Estimated by a model fitted to DFT

BAs [F-43m], interstitial Au atom with charge -1, zinc-blende by ML-estimated r2SCAN -> hopping barrier for long-range diffusion 1.27 eV
Hf0.5Zr0.5O2 in hafnia's polar orthorhombic form, with Hf and Zr in alternate (001) planes, V_Zr vacancy next to interstitial potassium by ML-estimated HSE06 -> neutral-state association energy 5.82 eV
SiC [F-43m], H_Si + V_Si complex with charge +1, 3C by estimated r2SCAN -> migration enthalpy 3.98 eV
wurtzite AlN, 1NN complex of the I-on-N substitution with C at a site normally held by N by estimated HSE06 -> complex binding energy with E_F at the valence band's top -1.06 eV
zinc-blende GaAs, Fe_i(+2) by ML-HSE06 -> migration energy 0.67 eV
ZnS, Ti atom at an interstitial site with charge +2, zinc-blende by surrogate HSE06 -> migration enthalpy 1.25 eV
zinc-blende InP, +1 state of Cl_P bound to a nearest-neighbour P vacancy by ML-HSE06 -> migration barrier 2.29 eV
cuprite Cu2O, F on O's site next to Zn on Cu's site by estimated HSE06 -> fixed-charge binding energy for F_O(+1) + Zn_Cu(+1) → F_O–Zn_Cu(+2) -0.55 eV
rutile SnO2, B_Sn-F_O pair by estimated HSE06 -> energy released by the reaction B_Sn(-1) + F_O(+1) → B_Sn–F_O(0) 1.15 eV
hexagonal BN, F on N's site next to interstitial Fe by ML-estimated HSE06 (remark: shallow levels aren't counted) -> (-1/-2) level measured from the valence band maximum 5.49 eV
fluorite CaF2, Te on F's site next to interstitial Ni by estimated HSE06 (remark: shallow levels aren't counted) -> ε(0/-1) − E_V 5.78 eV
monoclinic Ga2O3, tungsten on the gallium site beside sulfur substituting for oxygen by estimated HSE06 (remark: shallow levels aren't counted) -> (+3/+2) level measured from the valence band maximum 1.85 eV